Estimates for ideal, clean interfaces

| Formula | Functional | Remark | Interfacial work of separation [J m-2] |
|---|---|---|---|
| Cmcm Hf3AlN(001) on P42/mnm CoGa3(100) | ML-r²SCAN+rVV10 | - | 2.93 |
| Fm-3m YH<sub>2</sub>(110)/Cmc2<sub>1</sub> Si<sub>2</sub>N<sub>2</sub>O(110) | ML-r²SCAN+rVV10 | this method failed a lab check: work of separation | 2.24 |
| Fm-3m Ni(100)/Fm-3m HfN(100) | ML-r²SCAN+rVV10 | - | 3.41 |
| Im-3m Li(110) on Pna21 BiInO3(100) | ML-r²SCAN+rVV10 | this method failed a lab check: work of separation | 2.41 |
| Y(0001) on NaTaO3(120) (orthorhombic perovskite structure) | ML-r²SCAN+rVV10 | this method failed a lab check: a work of adhesion's change between two substrates | 2.02 |
| Pm-3m ScPt(110)/I4/mcm Ta<sub>2</sub>Ni(211) | ML-r²SCAN+rVV10 | - | 3.62 |
| Pnma BaCu<sub>2</sub>Se<sub>2</sub>(001)/Immm RbO(013) | ML-r²SCAN+rVV10 | - | 0.61 |
| P2<sub>1</sub>/c MoO<sub>2</sub>(010)/C2/c Nb<sub>2</sub>O<sub>5</sub>(100) | ML-r²SCAN+rVV10 | this method failed a lab check: work of separation | 1.17 |
| Fm-3m AcH2(110) on P6222 TaGe2(0001) | ML-r²SCAN+rVV10 | - | 1.85 |
| Pm-3m Fe<sub>4</sub>N(110)/I4/mmm Rb<sub>2</sub>HgO<sub>2</sub>(110) | ML-r²SCAN+rVV10 | this method failed a lab check: work of separation | 2.03 |
| C2 Ni<sub>5</sub>Ge<sub>3</sub>(100)/P4/nmm PbClF(001) | ML-r²SCAN+rVV10 | this method failed a lab check: work of separation | 0.74 |
| Cmcm ZrSi<sub>2</sub>(021)/R-3m PtCoO<sub>2</sub>(01-12) | ML-r²SCAN+rVV10 | - | 2.49 |
| Fm-3m Na2S(110) on Cmcm BaZnOS(110) | ML-r²SCAN+rVV10 | - | 0.99 |
| P4/mbm V<sub>3</sub>B<sub>2</sub>(100)/P-62m SrAs(10-10) | ML-r²SCAN+rVV10 | this method failed a lab check: work of separation | 2.36 |
| Pnma SrRuO3(010) on I-42d ZnGeAs2(100) | ML-r²SCAN+rVV10 | this method failed a lab check: work of separation | 2.07 |
| P6<sub>3</sub>/mmc PtSb(10-10)/R-3m KPrO<sub>2</sub>(10-14) | ML-r²SCAN+rVV10 | this method failed a lab check: work of separation | 0.57 |